Estimates, from a fitted model

For each compound: ML-estimated ionization energy [eV]; ML-estimated shear modulus [GPa]; ML-estimated melting point T_m [K]; ML-estimated formation enthalpy [eV/atom]
ZrS0.54Se1.46: 6.35 24.6 1550 -1.58
Ga0.85Co0.15S: 6.23 30.3 1315 -0.89
Ag2CsLi9Sb4: 3.39 21.2 1089 -0.59
Cl5GeK: 8.39 5.3 442 -1.42
CH6NSnF3: 7.38 8.3 398 -0.97
Na2Te0.97Se0.03: 4.68 11.5 1301 -1.07
Pt0.1Kr0.9: 9.83 3.02 196 -0.51
CuFFeSe: 5.06 23.2 1133 -1.05
HNZn (space group P6_3mc): 5.92 31.8 986 -0.27
CsFSV: 3.59 24.2 1394 -2.09
Be0.4Ge0.6: 4.76 48.4 960 -0.01
GeH6CI3N: 5.48 5.6 493 -0.28
BiAgO2: 5.35 19.8 1201 -0.85
Ca0.2Be0.8O: 6.57 90 1957 -3.11
Al4Ba2O11Sc2: 6.07 67 2017 -3.55
ClCr: 6.03 14.5 955 -0.89